crystal; space group; theory; remark; result
(110) tetragonal OsRe₃Zr₃B₂ surface; P4₃22; ML-r2SCAN; -; work function Φ 3.79 eV
MnZrO4; Cmmm; ML-r2SCAN+U; without LO-TO splitting; maximum zone-center phonon frequency (no LO-TO splitting) 772 cm^-1